# Estimates from a network trained on simulations for possibly hypothetical materials (not simulated directly)

ML-r2SCAN+U on a learned potential's paths run on MgO, magnesium vacancy hopping, ion charge: 2, path: the easiest finished: migration barrier = 2.2 eV
ML-HSE06 on a learned potential's paths run on SnMgP2 (#122), magnesium vacancy hopping, ion charge: 2, path: the easiest finished: migration barrier = 1.0 eV
ML-r2SCAN on a learned potential's paths run on Ga3Pt2 (#164), migration of the gallium interstitial, path: the easiest finished: migration barrier = 0.4 eV
ML-HSE06 on a learned potential's paths run on Al2Sr3O6 (#148), aluminum vacancy hopping, ion charge: 3, path: the easiest finished: migration barrier = 1.8 eV
ML-HSE06 on a learned potential's paths run on BeSiN2 (Pna21), Be migration by the vacancy mechanism, charge: 2, path: the easiest finished: migration barrier = 2.0 eV
ML-r2SCAN on a learned potential's paths run on AcY7O12 (#15), oxygen vacancy hopping, ion charge: -2, path: the easiest finished: migration barrier = 0.9 eV
ML-r2SCAN on a learned potential's paths run on TaLi3TeSe3 (#160), lithium vacancy hopping, ion charge: 1, path: the easiest finished: migration barrier = 0.4 eV
ML-r2SCAN on a learned potential's paths run on Ca3Zr4BeN8 (P3m1), N migration by the vacancy mechanism, charge: -3, path: the easiest finished: migration barrier = 1.9 eV
ML-r2SCAN on a learned potential's paths run on Ir2TaTiY (#119), migration of the titanium interstitial, path: the easiest finished: migration barrier = 0.7 eV
ML-r2SCAN on a learned potential's paths run on AgB4O6Cl (#5), silver vacancy hopping, ion charge: 1, path: the easiest finished: migration barrier = 0.6 eV
ML-r2SCAN on a learned potential's paths run on Rh2Ir5PdMg2 (#127), rhodium vacancy hopping, path: the easiest finished: migration barrier = 2.2 eV
ML-r2SCAN on a learned potential's paths run on TaAc3O7 (#63), actinium vacancy hopping, ion charge: 3, path: the easiest finished: migration barrier = 1.9 eV
ML-r2SCAN+rVV10 on a learned potential's paths run on GaIn4LaS7 (#5), indium vacancy hopping, ion charge: 3, path: the easiest finished: migration barrier = 1.0 eV
ML-HSE06 on a learned potential's paths run on Zn3CaSe4 (#215), migration of the zinc interstitial, ion charge: 2, path: the easiest finished: migration barrier = 0.5 eV
ML-r2SCAN on a learned potential's paths run on Pt3ZrSc2 (#65), zirconium vacancy hopping, path: the easiest finished: migration barrier = 1.3 eV
ML-r2SCAN on a learned potential's paths run on Tl2Sn2TaO5 (Cmmm), Ta migration by the vacancy mechanism, path: the easiest finished: migration barrier = 2.7 eV